Estimates from a network trained on simulations for possibly hypothetical materials (not first-principles results):

At the ML-r2SCAN level, a-Si0.88Sn0.08Na0.04Ox (remark: a learned potential made the glass) shows a static dielectric constant of 4.50.

At the ML-r2SCAN level, Rb2MgGeO4 (Pc) shows a shear modulus of 24.7 GPa.

According to ML-r2SCAN+rVV10, a-Se0.75As0.15Ba0.1 (remark: a learned potential made the glass) has a Young's modulus E of 15.8 GPa.

According to ML-r2SCAN, tetragonal CdBeSi2P4 (I-4) (temperature: 300) has an average lattice thermal conductivity κL at 300 K without isotope scattering (Boltzmann transport equation, r2SCAN) of 21.4 W/(m K).